ML-HSE predicts that Si₂O₃S [P2₁] has an electronic contribution to the dielectric constant of 2.63.
ML-r²SCAN predicts that a neutral Au vacancy (VAu) in AuZn₂Te₃ [Cc] (gold-rich environment) has a formation energy E_f of 0.78 eV.
ML-r²SCAN gives the Fe₂TaSc (110) surface [Fm-3m] an electron work function of 4.18 eV.
ML-HSE06 on a learned potential's paths predicts that Cr vacancy (V_{Cr}) diffusion in CrInMgO₄ [Imma] (ion charge: 2, path: the easiest) has an E_mig of 2.21 eV.
ML-r2SCAN+rVV10 predicts that amorphous In45Sn29Zn15Ta11 oxide (remark: a learned potential made the glass) has a formation energy per atom of -1.93 eV per atom.
ML-HSE gives Mg replacing In (MgIn) in indium arsenate (InAsO₄) [P3₁21] (remark: further charges may be stable) a (0/-1) level relative to the valence band maximum of 1.05 eV.
ML-r²SCAN predicts that a neutral Zn vacancy (VZn) in ZnHf₅B₈ [R-3m] (zinc-rich environment) has a formation energy E_f of 1.57 eV.
ML-HSE gives the Zn₄P₆N₁₂Se (110) surface [I-43m] (from the bulk band edges) an ionization potential (IP) of 7.83 eV.